ML-r²SCAN+rVV10 gives nickel orthovanadate [P-1, no. 2] an energy gain of the FM state over the most stable alternative spin configuration of -8 meV per magnetic atom.
ML-r²SCANh gives H24Os8O33 [Fmm2, no. 42] an energy gain of the FM state over the most stable alternative spin configuration of -36 meV per magnetic atom.
ML-r²SCAN+U predicts that Mn4Nb2O9 [P-3c1, no. 165] has an energy gain of the FM state over the most stable alternative spin configuration of -46 meV per magnetic atom.
ML-r²SCAN+U predicts that OsMnO3 [R3c, no. 161] has an energy gain of the FM state over the most stable alternative spin configuration of -86 meV per magnetic atom.